Surrogate-model predictions

| Formula | Method | Work of separation (WoS) [J m⁻²] |
|---|---|---|
| Co2MnSi(110) (Fm-3m) covered by Yb(100) (Fm-3m) | ML-r²SCAN+rVV10 | 2.62 |
| CuInSe2(101) (I-42d) covered by ZnCl2(010) (Pna21) | ML-r²SCAN+rVV10 | 0.63 |
| YSi(010) (Cmcm) covered by In(101) (I4/mmm) | ML-r²SCAN+rVV10 | 1.6 |
| Ti2GaC(0001) (P63/mmc) covered by Nb3Au(111) (Pm-3n) | ML-r²SCAN+rVV10 | 3.76 |